Machine-learning estimates, not calculations

ML-HSE06 predicts that the first-neighbour pair formed by Ca on the Al sublattice and one P atom in place of a host Al atom in theta-Al2O3 in C2/m (remark: shallow levels aren't counted) has a ε(+2/+1) above the valence band maximum of 0.12 eV. ML-estimated HSE06 predicts that a nearest-neighbor pair of a H interstitial and W at a Hf site in polar orthorhombic HfO2 has a binding energy (positive if they attract) (W_Hf(-6) + H_i(-1) → W_Hf–H_i(-7)) of -0.16 eV. surrogate HSE06 predicts that substitutional S on the C sublattice paired with Sb replacing a C atom in 4H-SiC in P63mc (remark: shallow levels aren't counted) has a transition level above valence band (+3/+2) of 2.14 eV.